compound  symmetry  case  theory  solution enthalpy referenced to the pure solute element [eV]
hexagonal C  P63/mmc  dilute Ru solute  ML-r2SCAN+rVV10  5.32